Machine-learning estimates, not calculations

Ti2InN (0001)/RbHoS2 (0001) by surrogate r2SCAN+rVV10 (remark: this method failed a lab check: work of separation) => ideal work of separation (W_sep) 0.41 J/m^2
Sn (110)/Rb2SnCl6 (111) by surrogate r2SCAN+rVV10 (remark: this method failed a lab check: work of separation) => ideal work of separation (W_sep) 0.25 J/m^2
Zr (0001) on BaO-terminated BaTiO3 (001) by surrogate r2SCAN+rVV10 (remark: this method failed a lab check: a work of adhesion's change between two substrates) => separation work 1.45 J/m^2
HgPo (100)/GeS (100) by surrogate r2SCAN+rVV10 (remark: this method failed a lab check: work of separation) => ideal work of separation (W_sep) 0.42 J/m^2
YN (100)/tetragonal ZrO2 (001) by surrogate r2SCAN+rVV10 => ideal work of separation (W_sep) 1.68 J/m^2
RbDyO2 (10-14)/BaGeF6 (10-10) by surrogate r2SCAN+rVV10 => ideal work of separation (W_sep) 0.69 J/m^2
Fm-3m DyH2(111) on Pm-3m TbMg(100) by surrogate r2SCAN+rVV10 => ideal work of separation (W_sep) 1.54 J/m^2
NiSi2 (111)/LuNbO4 (110) by surrogate r2SCAN+rVV10 (remark: this method failed a lab check: work of separation) => ideal work of separation (W_sep) 1.19 J/m^2
tetragonal BaTiO3 (100)/SiO2 (100) [P41212] by surrogate r2SCAN+rVV10 => ideal work of separation (W_sep) 2.79 J/m^2
Ti (0001) on MoSi2 (110) by surrogate r2SCAN+rVV10 (remark: this method has passed no lab check, and failed one on pairs that react) => separation work 4.61 J/m^2
CaF2 (110)/CaZrO3 (100) by surrogate r2SCAN+rVV10 => ideal work of separation (W_sep) 1.37 J/m^2
R-3m PtCoO2(01-12) on Fm-3m GeTe(110) by surrogate r2SCAN+rVV10 (remark: this method failed a lab check: work of separation) => ideal work of separation (W_sep) 1.14 J/m^2
ScNi2 (111)/Pm (0001) by surrogate r2SCAN+rVV10 => ideal work of separation (W_sep) 3.24 J/m^2
TiC (100)/TiB (001) by surrogate r2SCAN+rVV10 => ideal work of separation (W_sep) 4.92 J/m^2
NiSi (011)/hexagonal La (0001) by surrogate r2SCAN+rVV10 => ideal work of separation (W_sep) 3.24 J/m^2
Pm-3m ErMg(111) on I4/mcm RbN3(001) by surrogate r2SCAN+rVV10 (remark: this method failed a lab check: work of separation) => ideal work of separation (W_sep) 1.52 J/m^2